| Formula | Space group | Method | ε_2 at 2 eV excluding the intraband (Drude) term |
|---|---|---|---|
| Ga2 Ir3 Sc3 Si3 Zn1 | Cm | ML-DFT (r2SCAN) | 18.6 |
| Al1 La12 Ni6 | Im-3 | ML-DFT (r2SCAN) | 17.5 |
| Au1 Mn1 Rh1 | P-62m | ML-DFT (r2SCAN) | 24.6 |
| Lu2 Pt3 Sc1 | P4/mmm | ML-DFT (r2SCAN) | 7.8 |
| Mn1 Pd5 | P-62m | ML-DFT (r2SCAN) | 19.5 |
| SrYSiBi4Os2Au2 | Pmmm | ML-r2SCAN+rVV10 | 21.2 |
| Ir4 Mg1 Rh6 Sn10 Y9 | R3m | ML-DFT (r2SCAN) | 15.8 |
| S6 Se3 Ta8 Te11 V2 | C2 | ML-r2SCAN+rVV10 | 6.43 |
| Ga6 Nb1 Pt2 | C2/m | ML-DFT (r2SCAN) | 27.7 |
| Lu1 Mn1 O4 | I4_1md | ML-r2SCAN+U | 2.15 |
| Hf2 Ni3 Zn1 | P4mm | ML-DFT (r2SCAN) | 17.1 |
| B2 C1 Co2 Lu2 | Pmc2_1 | ML-DFT (r2SCAN) | 20.0 |